The following values are all machine-learning estimates of the named functional's results, rather than calculations or measurements. Some random noise has been added.

The binding energy (positive if they attract) (between neutral defects) that surrogate hybrid DFT (HSE06) assigns to the tantalum–arsenic complex (Ta_i–As_O) in cuprite (copper(I) oxide) is 0.9 eV.
Using surrogate hybrid DFT (HSE06), we find that the binding energy (positive if they attract) (between neutral defects) for a complex of gallium-site germanium and a vacant arsenic site in GaAs is 1.2 eV.
For P on O's site next to interstitial F in monoclinic HfO2 (P21/c), the binding energy Eb (energy released on pairing) for neutral pair from neutral constituents at the surrogate hybrid DFT (HSE06) level of theory is 2.7 eV.
Surrogate hybrid DFT (HSE06) | Bi on Si's site next to interstitial Sc in HfSiO4 (I41/amd) | complex binding energy for neutral defects (isolated defects minus complex) | 3.80 eV
Surrogate hybrid DFT (HSE06) predicts the binding energy of the complex (positive means attraction) for neutral pair from neutral constituents for a defect pair of the oxygen vacancy and yttrium replacing titanium in anatase (titania) to be about 2.48 eV.
With the surrogate hybrid DFT (HSE06) functional, the pair binding energy for one Ta atom adsorbed on the sheet directly beside O on the Mo sublattice in 1L MoTe2 (remark: all defects neutral) works out to 3.69 eV.
Question: For a complex of a substitutional nitrogen impurity at the oxygen site and a substitutional vanadium impurity at the magnesium site in cubic magnesia (MgO) (#225), what is the binding energy of the complex (positive means attraction) for neutral pair from neutral constituents in surrogate hybrid DFT (HSE06)? Answer: 5.2 eV.
Here the binding energy Eb (isolated defects minus complex) for neutral defects for a Fe–Sc defect pair (Feᵢ–Sc_Ti) in antiferrodistortive strontium titanate is given by surrogate hybrid DFT (HSE06) as about 3.16 eV.
The surrogate hybrid DFT (HSE06) value of the binding energy of the complex (> 0 is attractive) for neutral defects for cobalt at an interstitial site complexed with fluorine substituting for tellurium (Co<sub>i</sub>–F<sub>Te</sub>) in zinc telluride (F-43m, no. 216) is about 0.7 eV.
In surrogate hybrid DFT (HSE06), the binding energy (separated minus paired, all defects neutral) associated with 1L MoS2 with a single Cr adatom sitting right next to a single Br atom replacing S is about 2.60 eV.
Evaluating the association energy for neutral defects (positive if bound) for a Co_Ga-Al_i pair in cubic AsGa with surrogate hybrid DFT (HSE06) gives 2.1 eV.
Turning to Cl on C's site next to Ti on Si's site in 4H-SiC (P63mc), the surrogate hybrid DFT (HSE06) E$_{bind}$ (> 0 is attractive) for neutral pair from neutral constituents amounts to 1.5 eV.
